Wherever a method is named below, the value is a machine-learned estimate of what it would give, not a calculation or measurement. Some random noise has been added.

Here the separation energy per unit area (after relaxation, impurity kept on the side that minimizes the energy) for TiN(001)/Ta3N5(110) with sulfur at an areal density of 9.8 nm^-2 between film and substrate (remark: this method failed its lab check) is given by estimated r²SCAN+rVV10 as 1.2 J/m2.
The work of separation (relaxed separated slabs minus the joined interface, per unit area, with the impurity on its preferred side) for the W(110)/MgO(001) stack with nitrogen at a coverage of 0.83 ML between the layers (remark: this method failed a lab check: a work of adhesion's change between two substrates), according to estimated r²SCAN+rVV10, is 0.95 J/m2.
System: In(101) on baddeleyite-structured HfO2(-111) with 1/2 ML of chromium trapped beneath the film (remark: not checked against measurements); functional: estimated r²SCAN; relaxed interfacial work of separation: 0.7 J/m2.
The estimated r²SCAN functional places the film-substrate work of separation (including relaxation, with the impurity remaining on the surface where it is more stable) for Be(0001) on NiSi2(110) with chlorine at 11.0 atoms per nm² between them (remark: not checked against measurements) at 0.28 J/m2.
The value we adopt for the estimated r²SCAN+rVV10 impurity-modified work of separation of Ni(001) in contact with TiO2-terminated BaTiO3(001) across an interface containing silicon at an areal density of 8.8 nm^-2 (remark: this method failed a lab check: a work of adhesion's change between two substrates) is 2.3 J/m2.
For an overlayer of Ba(110) on Zr-terminated ZrB2(0001) with zirconium at a coverage of 1.33 ML at the buried interface (remark: this method has passed no lab check, and failed one on pairs that react), we find the estimated r²SCAN+rVV10 work of separation (relaxed, with the impurity staying on whichever surface gives the lower energy) to be 1.6 J/m2.
We consider an interface holding a sheet density of 1.2e15 phosphorus atoms per cm² between Au(111) and NbN(001) (remark: this method has passed no lab check, and failed one on pairs that react), for which the estimated r²SCAN+rVV10 work of separation (relaxed separated slabs minus the joined interface, per unit area, with the impurity on its preferred side) is 1.4 J/m2.
For reference, the estimated r²SCAN work of separation (relaxed, with the impurity staying on whichever surface gives the lower energy) for a film of V(110) on Hf-terminated SrHfO3(101) with a sheet density of 1.1e15 nitrogen atoms per cm² at the interface (remark: not checked against measurements) is 1.1 J/m2.
System: Cu(001) on baddeleyite-structured HfO2(-111) with 5.7 atoms of sulfur per square nanometre trapped beneath the film (remark: not checked against measurements); functional: estimated r²SCAN; work of separation (relaxed, with the impurity staying on whichever surface gives the lower energy): 0.12 J/m2.
As for an interface holding a sheet density of 2.3e14 sulfur atoms per cm² between Pt(001) and Li2O(110) (remark: not checked against measurements), the film-substrate work of separation (including relaxation, with the impurity remaining on the surface where it is more stable) with estimated r²SCAN comes out at 0.9 J/m2.
Entry for the interface between Ag(111) and MoSi2(001) containing silicon impurities at 1.2e15 cm⁻² (remark: not checked against measurements): estimated r²SCAN impurity-modified work of separation = 1.1 J/m2.
Note that the estimated r²SCAN+rVV10 work of separation for a film of Ag(111) on RuO2(101) with 0.85 ML of chlorine at the interface (remark: this method has passed no lab check, and failed one on pairs that react) is 1.2 J/m2.
For the Au(001)/W2C(101) interface with 11.8 atoms/nm² of carbon (remark: not checked against measurements), the relaxed work of separation expected from estimated r²SCAN is 0.98 J/m2.
